Approximate values from a learned model (not first-principles results):

We ran ML-r2SCAN+rVV10 on amorphous Al85Bi15 oxide (remark: a learned potential made the glass) and found that its density ρ is 4.34 g/cc.